{"compound": "Hf4In3Au", "space_group": "P4mm", "method": "ML-DFT (r2SCAN)", "hyperbolic bandwidth [eV]": 0.000}
{"compound": "Ca2MgAu4Zn3", "space_group": "P-4m2", "method": "ML-DFT (r2SCAN)", "interband imaginary permittivity ε″ at 3 eV": 3.77}
{"compound": "film of PtSe2(0001) on TiW(100) [bcc (100)]", "method": "ML-r2SCAN+rVV10", "interfacial contact potential [eV]": 1.21}
{"compound": "Y3ScV5Mo15", "space_group": "Amm2", "method": "ML-DFT (PBEsol)", "average volume per atom [A^3/atom]": 16.6}
{"compound": "VPPb2O8", "space_group": "P-3", "method": "ML-hybrid DFT (HSE06)", "energetic preference for ferromagnetism over the lowest-lying alternative ordering [meV per magnetic atom]": -2}
{"compound": "HfSc4GeIr4", "space_group": "R-3m", "method": "ML-DFT (r2SCAN)", "R(650 nm) [%]": 54.7}
{"compound": "Bi(SO4)F", "space_group": "Pnma", "method": "ML-r2SCAN + spin-orbit coupling", "k-linear conduction-band spin-splitting coefficient [eV Å]": 0.0000}
{"compound": "Cd2Te7Br6", "space_group": "Pnnm", "system": "interstitial H, in the growth that favours it most", "method": "ML-r2SCAN+rVV10 with HSE06 band edges", "remark": "further charges may be stable", "E_f(q = 0, E_F = E_VBM) [eV]": 1.67}
{"compound": "FeRhBiO6", "space_group": "P-31c", "method": "ML-r2SCAN+U", "D(E_F) [per eV per atom]": 0.250}
{"compound": "Ba2AgScO6", "space_group": "I4/m", "method": "ML-DFT (r2SCAN)", "energy of cohesion [eV atom⁻¹]": 5.17}
{"compound": "Ag2CdGeOSe3", "space_group": "Cm", "system": "substitutional N on the Se site, in the growth that favours it most", "method": "ML-r2SCAN+rVV10 with HSE06 band edges", "remark": "further charges may be stable", "E_f(q = -1, E_F = E_VBM) [eV]": 3.69}
{"compound": "Ca3ScPd4", "space_group": "P4/mmm", "method": "ML-DFT (r2SCAN)", "crystallographic density D_x [g cm⁻³]": 5.95}